| crystal | symmetry | case | functional | remark | result |
|---|---|---|---|---|---|
| RhSb on CdZnTe2(110) | - | - | ML-r²SCAN with HSE06 band edges | this method failed a lab check | Ec − EF at the interface 0.77 eV |
| FeMnAc2O6 | Ccc2 | T = 300 K | ML-r2SCAN | - | isotopically pure κph 2.99 W/(m·K) |